Estimated by a model fitted to DFT

Crystal, Functional, Remark, W_sep [J/m^2]
monoclinic Ni3Sn4(001)/rhombohedral CrGeTe3(0001) interface, ML-r2SCAN+rVV10, this method failed a lab check: work of separation, 0.6
face-centered cubic Pt(110)/hexagonal Hf(10-11) interface, ML-r2SCAN+rVV10, -, 6.4
face-centered cubic Au(111)/trigonal Ag2F(01-11) interface, ML-r2SCAN+rVV10, -, 1.7
monoclinic Co2Al9(001)/trigonal CuScS2(11-20) interface, ML-r2SCAN+rVV10, this method failed a lab check: work of separation, 1.7